Values estimated by a neural network for possibly hypothetical materials (not calculations)

CeCr(TaO4)2 (No. 147) by ML-r2SCAN+U shifted to the HSE06 gap -> static electronic birefringence 0.036